Surrogate-model predictions for real and hypothetical materials.

Calculations on chromium on the aluminum site (CrAl) in FeAlAg₂Se₄ [#82] (growth conditions most conducive to defect formation) with ML-r²SCAN with HSE06 band edges (remark: further charges may be stable) yield a defect formation enthalpy with the Fermi energy at midgap of 1.1 eV.

With ML-r²SCAN with HSE06 band edges, we obtain for nitrogen on the selenium site (NSe) in ZrInCuSe₃ [#63] (growth conditions most conducive to defect formation) (remark: further charges may be stable) a defect formation enthalpy with the Fermi energy at midgap of 1.2 eV.

Calculations on bromine on the sulfur site (BrS) in silicon disulfide [#122] (growth conditions most conducive to defect formation) with ML-r²SCAN with HSE06 band edges (remark: further charges may be stable) yield a defect formation enthalpy with the Fermi energy at midgap of 1.4 eV.

Calculations on a phosphorus-on-oxygen antisite defect (PO) in InBaPO [#160] (growth conditions most conducive to defect formation) with ML-r²SCAN with HSE06 band edges (remark: further charges may be stable) yield a defect formation enthalpy with the Fermi energy at midgap of 2.3 eV.

Calculations on lithium on the magnesium site (LiMg) in ordered Mg₀.₂₅Zn₀.₇₅O [#31] (growth conditions most conducive to defect formation) with ML-r²SCAN with HSE06 band edges (remark: further charges may be stable) yield a defect formation enthalpy with the Fermi energy at midgap of 0.7 eV.

With ML-r²SCAN+rVV10 with HSE06 band edges, we obtain for Ag on Zn's site in Mg3ZnTe4 [P-43m] (in the growth that favours it most) (remark: further charges may be stable) a defect formation enthalpy with the Fermi energy at midgap of 0.2 eV.

Calculations on chromium on the niobium site (CrNb) in CaNb₂O₆ [#14] (growth conditions most conducive to defect formation) with ML-r²SCAN with HSE06 band edges (remark: further charges may be stable) yield a defect formation enthalpy with the Fermi energy at midgap of 0.5 eV.

Calculations on antimony on the arsenic site (SbAs) in SnIn₂MgAs₄ [#121] (growth conditions most conducive to defect formation) with ML-r²SCAN+rVV10 with HSE06 band edges (remark: further charges may be stable) yield a defect formation enthalpy with the Fermi energy at midgap of 0.3 eV.

With ML-r²SCAN with HSE06 band edges, we obtain for a native barium interstitial (Baᵢ) in calcite-type barium carbonate (growth conditions most conducive to defect formation) (remark: further charges may be stable) a defect formation enthalpy with the Fermi energy at midgap of 4.6 eV.

Calculations on a nitrogen-site vacancy (VN) in InAl₃ScN₅ [#160] with an ML model of the study of a defect (r²SCAN, against HSE06's band edges) (remark: further charges may be stable) yield a defect formation energy (DFE) with E_F at the center of the band gap, under defect-favoring growth conditions of 1.4 eV.

With ML-r²SCAN with HSE06 band edges, we obtain for aluminum on the zinc site (AlZn) in ordered Mg₀.₂Zn₀.₈Se [#156] (growth conditions most conducive to defect formation) (remark: further charges may be stable) a defect formation enthalpy with the Fermi energy at midgap of -0.4 eV.

Calculations on a native potassium interstitial (Kᵢ) in IrK₂RbH₆ [#225] (growth conditions most conducive to defect formation) with ML-r²SCAN with HSE06 band edges (remark: further charges may be stable) yield a defect formation enthalpy with the Fermi energy at midgap of 0.9 eV.

Calculations on a tantalum-on-samarium antisite defect (TaSm) in TaSm₃O₇ [#2] (growth conditions most conducive to defect formation) with ML-r²SCAN with HSE06 band edges (remark: further charges may be stable) yield a defect formation enthalpy with the Fermi energy at midgap of -1.7 eV.

With ML-r²SCAN with HSE06 band edges, we obtain for fluorine on the sulfur site (FS) in Ge₃Ir₂S₃ [#148] (growth conditions most conducive to defect formation) (remark: further charges may be stable) a defect formation enthalpy with the Fermi energy at midgap of 1.9 eV.

With ML-r²SCAN with HSE06 band edges, we obtain for Mg on Cr's site in MgFe3Cr8O16 [P-4m2] (in the growth that favours it most) (remark: further charges may be stable) a defect formation enthalpy with the Fermi energy at midgap of -0.1 eV.

With ML-r²SCAN+rVV10 with HSE06 band edges, we obtain for hydrogen at an interstitial site (Hᵢ) in In₂Ag₂TeSe₃ [#5] (growth conditions most conducive to defect formation) (remark: further charges may be stable) a defect formation enthalpy with the Fermi energy at midgap of 1.3 eV.